Output of a DFT surrogate for real and hypothetical materials.

AsP3W3Se12(110) slab [Cm, #8]
functional: ML-RPBE
adsorption energy of H by RPBE: 0.13 eV

ThTe3 [P2_1/m, #11]
functional: ML-DFT-HSE06
electronic permittivity: 8.7

PbInCd3Ta12Ba4 [F-43m, #216]
functional: ML-DFT-r2SCAN
bulk modulus: 77 GPa

glassy tantalum lanthanum oxynitride (La/(Ta+La) = 0.26, N/(N+O) = 0.49)
functional: ML-DFT-r2SCAN
remark: a learned potential made the glass
static dielectric constant: 25.3